Estimates from a network trained on simulations for materials that may not exist (not calculations).

We ran ML-r²SCAN on Ni₇V [P6̄m2] and found that its α_s (opaque sample) is 30.1 %.
When a lithium orthotantalate (001) [C2/c]/strontium orthovanadate (0001) [R3̄m] stack is calculated with ML-r2SCAN+rVV10, the interface dipole is 2.52 eV.